Estimates, from a fitted model

For each compound: ML-estimated band gap [eV]; ML-estimated thermal conductivity [W/(m K)]; ML-estimated formation enthalpy [eV/atom]; ML-estimated average volume per atom [Å^3]
ScTlAs2S7 | 2.0, 0.9, -0.57, 24.3
HgCr1.9As0.1S4 | 1.4, 2.1, -0.72, 19.19
As0.04P0.96 | 0.51, 12, -0.02, 20.4
Pnma SiGeSe3 | 1.9, 1.7, -0.44, 25.7
LiH5B2S | 5.5, 2.9, -0.32, 10.70
P42/mcm Rb2InCu2S4 | 2.0, 1.0, -0.90, 24.0
CeNa2GeS4 | 2.4, 1.3, -1.51, 23.1
GaNa3Se3 | 2.8, 1.2, -1.16, 25.5